CuPd (110) on a LaGaO3 (100) substrate by ML-r2SCAN+rVV10 (remark: this method failed a lab check) → work of adhesion (at most twice the metal's surface energy) 1.39 J/m²